Estimates from a network trained on simulations for possibly hypothetical materials

ScRe2 [P63/mmc]; ML-r²SCAN; first (lowest) plasmon energy 16.9 eV
Cr2FeLi9 [I4/mmm]; ML-r²SCAN; first (lowest) plasmon energy 9.1 eV
Mg5Pd2Ag [Pbam]; ML-r²SCAN; first (lowest) plasmon energy 10.1 eV
Mg2Au4NiGe [R-3m]; ML-r²SCAN; first (lowest) plasmon energy 12.1 eV
RhHf4Zn5 [P4/mmm]; ML-r²SCAN; first (lowest) plasmon energy 15.3 eV
Nb6ScP [R-3m]; ML-r²SCAN; first (lowest) plasmon energy 19.3 eV
YMgTi [Cmcm]; ML-r²SCAN; first (lowest) plasmon energy 12.2 eV
NpNi2Si2 [Pbcn]; ML-r²SCAN; first (lowest) plasmon energy 17.4 eV
Sr4GaCuGe6Au8 [Pmm2]; ML-r²SCAN; first (lowest) plasmon energy 12.4 eV
Mg6IrZn5 [P2/m]; ML-r²SCAN; first (lowest) plasmon energy 12.6 eV
Mg3InGa4 [Pmma]; ML-r²SCAN; first (lowest) plasmon energy 12.9 eV
Ba3CaZn8 [R3m]; ML-r²SCAN; first (lowest) plasmon energy 10.3 eV
NbVCo2 [P4/mmm]; ML-r²SCAN; first (lowest) plasmon energy 15.7 eV
Pt2AlAu9 [P41212]; ML-r²SCAN; first (lowest) plasmon energy 20.6 eV
ScGa14NiMo [R-3m]; ML-r²SCAN; first (lowest) plasmon energy 14.8 eV
Sc4RhAg2Zn [R-3m]; ML-r²SCAN; first (lowest) plasmon energy 12.3 eV